# Approximate values from a learned model for known or invented materials

Q: What does ML-r²SCAN with HSE06 band edges give for H_i in cubic ZrW2O8 (P2_13) (remark: further charges may be stable)?
A: The trap level Et − Ev (0/-) is 4.5 eV.

Task: estimate the ML-r²SCAN+U result for Sr2VTeO6 (Cmmm).
Answer: formation energy per atom -2.5 eV/atom

Task: estimate the ML-revTPSS result for Zr9BW7C14 (Pbcm).
Answer: formation energy per atom -0.6 eV/atom

Q: What does ML-r²SCAN give for ruthenium tantalum boride (RuTa2B6) (Immm)?
A: The plasma frequency ωp is 5.8 eV.

Q: What does ML-HSE06 + spin-orbit coupling give for the interface of Si1−xGex (x = 0.0625) with Si1−xGex (x = 0.4375) on Si0.6875Ge0.3125(001) (remark: this method failed a lab check)?
A: The conduction band offset (second layer relative to the first layer) is 0.3 eV.

Task: estimate the ML-r²SCAN and r²SCAN+rVV10 result for AlCu2BSb2P7 (P-1).
Answer: high-frequency dielectric constant 14

Task: estimate the ML-r²SCAN with HSE06 band edges result for ScGa2 on GaN(0001) (remark: this method failed a lab check).
Answer: n-type Schottky barrier height 0.7 eV

Task: estimate the ML-r²SCAN with HSE06 band edges result for interstitial Ga in Ca5Ga6O14 (Cmc21) (in the growth that favours it most) (remark: further charges may be stable).
Answer: energy of defect formation with the Fermi level at the gap centre 0.5 eV